CsInO2 [I-42d], (001) surface by ML-r2SCAN+rVV10 → surface energy σ 0.97 J/m^2
Al₀.₃₇₅Ga₀.₆₂₅As₀.₈₁₂₅P₀.₁₈₇₅/In₀.₂₅Al₀.₃₇₅Ga₀.₃₇₅P heterojunction, (001) orientation, at the in-plane lattice constant of GaAs by ML-HSE06 + spin-orbit coupling (remark: this method failed a lab check) → hole barrier from Al₀.₃₇₅Ga₀.₆₂₅As₀.₈₁₂₅P₀.₁₈₇₅ into In₀.₂₅Al₀.₃₇₅Ga₀.₃₇₅P 0.34 eV
MgSc2S3 [Immm], (100) surface by ML-r2SCAN → surface energy σ 0.62 J/m^2
Sn(100)–1L α-In₂Se₃ (octahedral In down) interface by ML-r2SCAN+rVV10 with HSE06 band edges (remark: this method failed a lab check) → φBn -0.46 eV
UPt₆Cu [P4/mmm, #123] by ML-r2SCAN → plasma frequency ωp 3.65 eV
MgSi₂O₅ [Pbcn, #60], (010)-oriented surface by ML-r2SCAN → surface energy σ 1.09 J/m^2
ZrGaSnTe₂P [Amm2, #38] by ML-r2SCAN → E_f -0.62 eV atom⁻¹
Li₂CdSe₂ [P-3m1, #164] by ML-r2SCAN → conduction-band effective mass 0.219 m_0
amorphous 47PbO-42SiO2-11ZrO2 (mol%) by ML-r2SCAN (remark: a learned potential made the glass) → static dielectric constant 13.7
Zn8In7O20(PO6)(O2)3 [P1] by ML-r2SCAN → E_f -1.22 eV atom⁻¹
DyLuGa3Tc2Ni2 [Cm] by ML-r2SCAN → E_f -0.50 eV atom⁻¹
Mg₅Sc₂Sn₂Ru₂ [I4/m, #87] by ML-r2SCAN → E_f -0.29 eV atom⁻¹